Estimated by a model fitted to DFT

{"compound": "tantalum(100) (Im-3m) on an osmium monosilicide (100) (P2_13) substrate", "method": "ML-estimated r2SCAN+rVV10", "remark": "this method failed a lab check: work of separation", "work per unit area to separate the interface into two free surfaces [J m⁻²]": 5.53}
{"compound": "I4/m Zr5Te4(100) on Pm-3m Ca3PN(110)", "method": "ML-estimated r2SCAN+rVV10", "remark": "this method failed a lab check: work of separation", "work per unit area to separate the interface into two free surfaces [J m⁻²]": 0.42}
{"compound": "niobium disilicide (10-10) (P6_222) on a Nb3B4(001) (Immm) substrate", "method": "ML-estimated r2SCAN+rVV10", "work per unit area to separate the interface into two free surfaces [J m⁻²]": 4.14}
{"compound": "P63/mcm Mn5Ge3(10-10) on Pm-3m LaZn(100)", "method": "ML-estimated r2SCAN+rVV10", "work per unit area to separate the interface into two free surfaces [J m⁻²]": 2.51}
{"compound": "Fddd Ag2SO4(011) on F-43m BAs(110)", "method": "ML-estimated r2SCAN+rVV10", "work per unit area to separate the interface into two free surfaces [J m⁻²]": 1.11}
{"compound": "silver(111) (Fm-3m) on an YAg(100) (Pm-3m) substrate", "method": "ML-estimated r2SCAN+rVV10", "work per unit area to separate the interface into two free surfaces [J m⁻²]": 2.43}
{"compound": "HfRu(110) (Pm-3m) on an iridium oxide (100) (P4_2/mnm) substrate", "method": "ML-estimated r2SCAN+rVV10", "work per unit area to separate the interface into two free surfaces [J m⁻²]": 5.23}
{"compound": "Al(001) on SnO2-ended BaSnO3(001) (cubic perovskite structure)", "method": "ML-estimated r2SCAN+rVV10", "remark": "this method failed a lab check: a work of adhesion's change between two substrates", "reversible work per unit area to separate the interface into two free surfaces [J m⁻²]": 1.95}
{"compound": "cadmium(0001) in contact with zirconia(110) (polar orthorhombic hafnia structure)", "method": "ML-estimated r2SCAN+rVV10", "remark": "this method failed a lab check: a work of adhesion's change between two substrates", "reversible work per unit area to separate the interface into two free surfaces [J m⁻²]": 0.71}
{"compound": "Fm-3m MgO(100) on P-62m NaO(10-10)", "method": "ML-estimated r2SCAN+rVV10", "work per unit area to separate the interface into two free surfaces [J m⁻²]": 1.02}
{"compound": "Pnma GdAlO3(100) on R-3c Ga2O3(01-12)", "method": "ML-estimated r2SCAN+rVV10", "work per unit area to separate the interface into two free surfaces [J m⁻²]": 1.75}
{"compound": "erbium arsenide (100) (Fm-3m) on a CuAl(10-1) (C2/m) substrate", "method": "ML-estimated r2SCAN+rVV10", "work per unit area to separate the interface into two free surfaces [J m⁻²]": 1.7}
{"compound": "dysprosium dihydride (111) (Fm-3m) on a cobalt(111) (Fm-3m) substrate", "method": "ML-estimated r2SCAN+rVV10", "work per unit area to separate the interface into two free surfaces [J m⁻²]": 2.48}
{"compound": "P4/mmm Ba2Nb5O9(001) on I-4 Ni3P(110)", "method": "ML-estimated r2SCAN+rVV10", "work per unit area to separate the interface into two free surfaces [J m⁻²]": 1.58}
{"compound": "indium(001) (I4/mmm) on a barium titanate (010) (Amm2) substrate", "method": "ML-estimated r2SCAN+rVV10", "remark": "this method failed a lab check: work of separation", "work per unit area to separate the interface into two free surfaces [J m⁻²]": 0.64}
{"compound": "Pm-3m TmMg(110) on Fd-3m C(110)", "method": "ML-estimated r2SCAN+rVV10", "remark": "this method failed a lab check: work of separation", "work per unit area to separate the interface into two free surfaces [J m⁻²]": 4.07}
{"compound": "Pd7Se2(001) (P2_1/c) on a Mo3Ge(100) (Pm-3n) substrate", "method": "ML-estimated r2SCAN+rVV10", "work per unit area to separate the interface into two free surfaces [J m⁻²]": 3.97}
{"compound": "dysprosium(10-10) (P6_3/mmc) on a molybdenum ditelluride (0001) (P6_3/mmc) substrate", "method": "ML-estimated r2SCAN+rVV10", "remark": "this method failed a lab check: work of separation", "work per unit area to separate the interface into two free surfaces [J m⁻²]": 1.37}
{"compound": "scandium(0001) in contact with tungsten disilicide (001) (molybdenum disilicide type)", "method": "ML-estimated r2SCAN+rVV10", "remark": "this method has passed no lab check, and failed one on pairs that react", "reversible work per unit area to separate the interface into two free surfaces [J m⁻²]": 3.97}
{"compound": "InPS4(100) (I-4) on a tin selenide (100) (Pnma) substrate", "method": "ML-estimated r2SCAN+rVV10", "work per unit area to separate the interface into two free surfaces [J m⁻²]": 0.23}
{"compound": "erbium arsenide (100) (Fm-3m) on a calcium hydride bromide (001) (P4/nmm) substrate", "method": "ML-estimated r2SCAN+rVV10", "remark": "this method failed a lab check: work of separation", "work per unit area to separate the interface into two free surfaces [J m⁻²]": 0.31}
{"compound": "calcium zirconate (010) (Pnma) on a lanthanum indate (100) (Pnma) substrate", "method": "ML-estimated r2SCAN+rVV10", "work per unit area to separate the interface into two free surfaces [J m⁻²]": 1.28}
{"compound": "zinc diselenide (100) (Pa-3) on an indium arsenide (110) (F-43m) substrate", "method": "ML-estimated r2SCAN+rVV10", "work per unit area to separate the interface into two free surfaces [J m⁻²]": 0.47}
{"compound": "tantalum dioxide (101) (P4_2/mnm) on a gallium nitride (11-20) (P6_3mc) substrate", "method": "ML-estimated r2SCAN+rVV10", "remark": "this method failed a lab check: work of separation", "work per unit area to separate the interface into two free surfaces [J m⁻²]": 2.53}